Machine-learning estimates, not calculations

Task: estimate the ML-estimated hybrid DFT (HSE06) result for phosphorus at the gallium position next to a gallium antisite on the nitrogen site in hexagonal GaN.
Answer: binding energy (positive if they attract) (Fermi level at the valence band's top) -1.99 eV

Q: What does ML-hybrid DFT (HSE06) give for hafnium at the carbon position next to aluminum at the silicon position in 3C-CSi in F-43m?
A: The binding energy (positive if they attract) (Fermi level at mid-gap) is 1.09 eV.

Q: What does surrogate hybrid DFT (HSE06) give for an interstitial iron atom next to hafnium at the gallium position in beta-Ga2O3 in C2/m?
A: The binding energy (positive if they attract) (Hf_Ga(+1) + Fe_i(+1) → Hf_Ga–Fe_i(+2)) is -0.47 eV.

Task: estimate the surrogate hybrid DFT (HSE06) result for tungsten at the hafnium position next to tungsten at the hafnium position in orthorhombic HfO2 in Pca21.
Answer: binding energy (positive if they attract) (W_Hf(-3) + W_Hf(-1) → W_Hf–W_Hf(-4)) 0.34 eV